compound	theory	energy per unit interface area [J/m^2]
ditantalum boride contact to AlGaAs₂(110)	ML-r2SCAN	1.46
ZrZn₂ contact to SiGe(110)	ML-r2SCAN	0.29
Rh₂Sb contact to aluminum nitride (101̄0)	ML-r2SCAN	2.30
YSn₃ contact to 6H-SiC(0001)	ML-r2SCAN	1.21
erbium bismuthide contact to SiGe(100)	ML-r2SCAN	0.67
W on BP(110)	ML-r2SCAN	2.28
Zr₂Cu contact to InGaAs₂(110)	ML-r2SCAN	-0.90
iridium monosilicide contact to In₂AsP(001)	ML-r2SCAN	1.25
Ca₂In contact to InAlAs₂(110)	ML-r2SCAN	-0.94
Sc₃CoC₄ contact to In₂AsP(001)	ML-r2SCAN	-0.40
iridium ditelluride contact to diamond(100)	ML-r2SCAN	4.32
tungsten disilicide contact to gallium phosphide (100)	ML-r2SCAN	1.91
copper monotelluride contact to silicon(110), with segregated Ge	ML-r2SCAN	0.61
Zr₅Pb₃ contact to silicon(111)	ML-r2SCAN	-0.14
AuCu on diamond(111)	ML-r2SCAN	4.02
zirconium diboride contact to silicon(110), with segregated P	ML-r2SCAN	1.46
trivanadium silicide contact to InAlP₂(001)	ML-r2SCAN	0.36
ScPd contact to indium arsenide (100)	ML-r2SCAN	-0.07
niobium disilicide contact to aluminum nitride (101̄0)	ML-r2SCAN	2.61
indium bismuthide contact to Ga₂AsP(001)	ML-r2SCAN	0.60
Cu₃Se₂ contact to c-BN(110)	ML-r2SCAN	3.36
NbCo₂ contact to 4H-SiC(0001̄)	ML-r2SCAN	1.73
NbO on CdS(0001)	ML-r2SCAN	-1.20
HfMo₂ contact to silicon(111), with segregated Sn	ML-r2SCAN	0.35
Ta₃B₄ contact to silicon(111)	ML-r2SCAN	1.64
Zr₃Au contact to c-BN(110)	ML-r2SCAN	2.52
V2B3 on ZnS(001)	ML-r2SCAN	1.85
PdPb₂ contact to silicon(111)	ML-r2SCAN	0.40
Ta₂Ni contact to beryllium telluride (001)	ML-r2SCAN	1.22
ZrNi3 on GaP(001)	ML-r2SCAN	0.50
Mo3Si on CdSe(0001)	ML-r2SCAN	1.37
Zr₃Ir contact to c-BN(110)	ML-r2SCAN	2.48